orthorhombic RuSb$_{2}$(010) on top of tetragonal Dy$_{2}$O$_{2}$Te(101) by ML-r2SCAN+rVV10 (remark: this method failed a lab check) → work of separation 0.54 J/m²
Pa-3 PdSb2(110) on F-43m CdS(110) by ML-r2SCAN+rVV10 (remark: this method failed a lab check) → work of separation 0.81 J/m²
P63/mmc MoTe2(0001) on C2/m Al2O3(100) by ML-r2SCAN+rVV10 (remark: this method failed a lab check) → work of separation 0.34 J/m²
rhombohedral Ti$_{8}$C$_{5}$(0001) on top of tetragonal TaO$_{2}$(100) by ML-r2SCAN+rVV10 (remark: this method failed a lab check) → work of separation 3.82 J/m²